Surrogate-model predictions

{"compound": "θ-Al2O3", "system": "complex of substitutional F on the O site and interstitial N at nearest-neighbour separation", "method": "ML-estimated HSE06", "stabilization energy of the pair in F_O(+1) + N_i(+2) → F_O–N_i(+3) [eV]": -1.2}
{"compound": "monoclinic HfO2", "space_group": "P21/c", "system": "1NN complex of Fe at an interstitial site with an extra F atom between lattice sites", "method": "ML-HSE06", "complex binding energy for total charge +2 [eV]": 1.11}
{"compound": "4H-SiC", "system": "C interstitial immediately neighbouring Ba on the C sublattice", "method": "estimated HSE06", "neutral binding energy [eV]": 2.82}